ML-r2SCAN+rVV10 with HSE06 band edges predicts that the Sm2O2S(0001)/Sc2Si2O7(010) heterojunction (remark: 4f levels left out) has a valence offset (film less substrate) of 1.60 eV.
ML-r2SCAN with HSE06 band edges gives the point defect Be_B in Al1 B31 N32 (P-43m) (remark: further charges may be stable) a transition level above valence band (+1/0) of 0.19 eV.
ML-r2SCAN+rVV10 with HSE06 band edges gives GdVO4(100) contacted by YAg(111) (remark: this method failed a lab check; 4f levels left out) an electron barrier of 0.40 eV.
ML-r2SCAN+rVV10 predicts that H22 N6 O30 (P-1) has a hole mass of 35 m_e.
ML-DFT (r2SCAN) predicts that Co1 P1 Ru1 (Pnma) has an estimated band gap of 0.00 eV.
ML-r2SCAN+rVV10 gives monolayer SnSe on ZrSiS a unrelaxed work of separation of 0.39 J/m².
ML-DFT (r2SCAN) gives the (11-20) surface of AlBN2 (R-3m) a surface energy of 1.33 J/m2.
ML-r2SCAN+rVV10 gives the Pb1 Rb1 S4 Ta1 (201) surface (P21/m) (from the bulk band edges) an ionization potential of 5.69 eV.
ML-r2SCAN+rVV10 predicts that amorphous B31.5Si5.3Na3.6O59.6 (remark: a learned potential made the glass) has a Young's modulus of 34.3 GPa.
ML-DFT (r2SCAN) predicts that the neutral point defect V_Ge in Ag6 Ge1 O8 Se1 (I41/amd) (in the germanium-rich limit) has a formation energy of 8.75 eV.
ML-r2SCAN+rVV10 with HSE06 band edges gives HfS2 monolayer on a HfTe2 electrode (remark: this method failed a lab check) an electron barrier of 0.26 eV.
ML-r2SCAN with HSE06's shift gives amorphous Te27.3Si6O66.7 (remark: a learned potential made the glass; this method failed a lab check) an estimated Tauc gap of 3.64 eV.